Properties predicted by machine learning for known or invented materials

Sr8Hf3Ti5O24 (No. 166)
functional: ML-r2SCAN meta-GGA
remark: without LO-TO splitting
top optical phonon: 872 cm-1

Rb2ScInO4 (No. 164)
functional: ML-r2SCAN meta-GGA
static permittivity: 13.3

BaMoF6 (No. 12)
functional: ML-r²SCAN+U
hole mass: 15.2 m_e

Zn2Ni3O8 (P63mc)
functional: ML-r²SCAN+U
estimated band gap: 0.83 eV

CaGeN2 (No. 19), neutral N monovacancy (V_{N}), N-rich regime
functional: ML-r2SCAN meta-GGA
defect formation energy: 2.70 eV

Cu2Al2Te3S (No. 5), temperature: 300
functional: ML-r2SCAN meta-GGA
mean lattice thermal conductivity with one isotope of each element at 300 K by the Boltzmann equation in r2SCAN: 7.2 W/(m K)

palladium dioxide (PdO2) (No. 12), calculated at 300 K
functional: ML-r2SCAN meta-GGA
isotopically pure lattice thermal conductivity: 96 W/(m K)

MgCoF4 (No. 109)
functional: ML-r²SCAN+U
hole mass: 21.8 m_e

Y4Ru7Ge6 (No. 229), neutral Y monovacancy (V_{Y}), Y-rich regime
functional: ML-r2SCAN meta-GGA
defect formation energy: 4.52 eV

CuMg2InS4 (No. 121), Al on the Mg site (Al_{Mg})
functional: ML-r²SCAN with HSE06 band edges
remark: further charges may be stable
transition level above valence band (+1/0): 2.34 eV

BaSrCu (No. 6)
functional: ML-r2SCAN meta-GGA
shear modulus: 7.2 GPa

a-SiO2/a-HfO2 (oxide layer: 75% Na + 25% Al)
functional: ML-r2SCAN meta-GGA
remark: a learned potential made the glass; this method failed a lab check; the HfO2 is largely crystalline
threshold shift: -1.206 V